| formula | symmetry | case | theory | remark | trap level Et − Ev (0/-1) [eV] |
|---|---|---|---|---|---|
| Li₂BaS₂ | P3̄m1 | arsenic dopant on a sulfur site | ML-r2SCAN+rVV10 with HSE06 band edges | further charges may be stable | 1.73 |
| CaZnSi₂O₆ | C2/c | aluminum dopant on a zinc site | ML-HSE06 | further charges may be stable | 5.92 |
| Ba2SbGaO5 | Imma | Dy on Ba's site | ML-DD-RSH-CAM | further charges may be stable; 4f levels left out | 3.19 |
| AlGa₇Si₄₄P₈ | P31m | oxygen dopant on a phosphorus site | ML-HSE06 | further charges may be stable | 0.89 |
| LaAlO₃ | Pnma | native aluminum interstitial | ML-HSE06 | further charges may be stable | 5.39 |
| AgCd₂InS₄ | I4̄2m | silver vacancy defect | ML-HSE06 | further charges may be stable | 0.13 |
| ZnGa₂S₄ | I4̄ | lithium dopant on a gallium site | ML-DD-RSH-CAM | further charges may be stable | 1.24 |
| MgZn₄S₅ | R3m | lithium dopant on a magnesium site | ML-r2SCAN+rVV10 with HSE06 band edges | further charges may be stable | 0.45 |
| La2Zr2O7 | C2/m | N on O's site | ML-HSE06 | further charges may be stable | 2.14 |
| Y4SiO8 | C2/m | C on O's site | ML-HSE06 | further charges may be stable | 2.83 |
| Mo₂H₅C₄NO₂ | P1̄ | bromine dopant on an oxygen site | ML-r2SCAN with HSE06 band edges | further charges may be stable | 2.34 |
| Ga₃AlN₄ | Pm | vanadium dopant on an aluminum site | ML-r2SCAN with HSE06 band edges | further charges may be stable | 3.67 |
| YNbO₄ | P2/c | antisite niobium on the yttrium sublattice | ML-r2SCAN with HSE06 band edges | further charges may be stable | 4.40 |
| Ac₃Mg₆Ta₂NbN₁₂ | P2₁/c | nitrogen vacancy defect | ML-r2SCAN with HSE06 band edges | further charges may be stable | 2.91 |
| Ti3VO6 | Cc | interstitial Ti | ML-r2SCAN with HSE06 band edges | further charges may be stable | 1.63 |
| SrAsO3 | P1 | Li on Sr's site | ML-r2SCAN with HSE06 band edges | further charges may be stable | 1.62 |
| BaAl4O7 | Pmn21 | Ga on Al's site | ML-r2SCAN with HSE06 band edges | further charges may be stable | 5.87 |
| K₂AgSbS₄ | Pnn2 | tin dopant on an antimony site | ML-r2SCAN+rVV10 with HSE06 band edges | further charges may be stable | 0.55 |
| Ca₃Al₂P₄ | C2/c | oxygen dopant on a phosphorus site | ML-r2SCAN with HSE06 band edges | further charges may be stable | 1.77 |
| Hg₂NpO₄ | P2₁/c | native neptunium interstitial | ML-r2SCAN with HSE06 band edges | further charges may be stable | 2.12 |
| AgZn₂GaO₄ | I4̄2m | magnesium dopant on a gallium site | ML-r2SCAN with HSE06 band edges | further charges may be stable | 0.97 |
| Ba2Y2O5 | C2/m | Al on Y's site | ML-HSE06 | further charges may be stable | 4.33 |
| Mg₂SnSiAs₄ | I4̄ | niobium dopant on a magnesium site | ML-r2SCAN+rVV10 with HSE06 band edges | further charges may be stable | 1.72 |
| SrCaGeS₄ | P2₁/m | nitrogen dopant on a strontium site | ML-HSE06 | further charges may be stable | 1.23 |
| Li₃TaO₄ | C2/c | nitrogen dopant on an oxygen site | ML-HSE06 | further charges may be stable | 2.02 |
| SrAl₄O₇ | C2/c | sodium dopant on a strontium site | ML-HSE06 | further charges may be stable | 0.61 |
| CaY2ZrO6 | R3 | Nb on Zr's site | ML-r2SCAN with HSE06 band edges | further charges may be stable | 5.02 |
| ZrGeO₄ | I4₁/amd | lanthanum dopant on a zirconium site | ML-PBE0 | further charges may be stable | 1.02 |
| BaGeSnS4 | P21/m | Al on Ge's site | ML-HSE06 | further charges may be stable | 0.49 |
| SrB2O4 | Pbcn | O vacancy | ML-DD-RSH-CAM | further charges may be stable | 8.60 |
| PbO | Pbcm | Tl on Pb's site | ML-r2SCAN+rVV10 with HSE06 band edges | further charges may be stable | 0.88 |
| C₁₈H₆F₆N₂O₄ | P2₁/c | oxygen vacancy defect | ML-r2SCAN+rVV10 with HSE06 band edges | further charges may be stable | 2.73 |